Estimates for ideal, clean interfaces

film of hexagonal molybdenum monocarbide (10-10) on tetragonal hafnium silicate (110)
functional: estimated r2SCAN+rVV10
remark: this method failed a lab check: work of separation
work of separation (WoS): 0.86 J/m2

film of trigonal lanthanum oxide (0001) on trigonal CaCd2As2(0001)
functional: estimated r2SCAN+rVV10
work of separation (WoS): 0.52 J/m2

film of cubic niobium-tin(110) on tungsten(110) (Pm-3n)
functional: estimated r2SCAN+rVV10
work of separation (WoS): 6.22 J/m2

film of cubic trinickel silicide (110) on hexagonal molybdenum diselenide (0001)
functional: estimated r2SCAN+rVV10
remark: this method failed a lab check: work of separation
work of separation (WoS): 1.65 J/m2